Surrogate-model predictions

estimated r2SCAN+rVV10 predicts that Al2O3(0001) (corundum structure) with a Ce(001) overlayer (remark: this method failed a lab check: a work of adhesion's change between two substrates) has an ideal work of separation of 1.87 J/m2.